{"compound": "NbKO2F2", "space_group": "#14", "method": "ML-HSE", "estimated band gap [eV]": 4.63}